1. Eu2MnGe2O7 [P-42_1m]: ML-r2SCAN+U vibrational contribution to the free energy at 600 K -83 meV per atom
2. PbGdFe2O5 [Pmma]: ML-r2SCAN+U vibrational contribution to the free energy at 600 K -91 meV per atom
3. Cu2O4F [Cc]: ML-r2SCAN+U vibrational contribution to the free energy at 600 K -49 meV per atom
4. La4V2Si5 [Ibam]: ML-r²SCAN vibrational contribution to the free energy at 600 K -142 meV per atom
5. Sr3Ho6Os2Pt4S9 [P-1]: ML-r2SCAN+rVV10 vibrational contribution to the free energy at 600 K -169 meV per atom
6. Ca3WO6 [P21/c]: ML-r²SCAN vibrational contribution to the free energy at 600 K -57 meV per atom
7. HgCd3S4 [I-42m]: ML-r2SCAN+rVV10 vibrational contribution to the free energy at 600 K -186 meV per atom
8. Zr8B5 [R-3m]: ML-r²SCAN vibrational contribution to the free energy at 600 K -77 meV per atom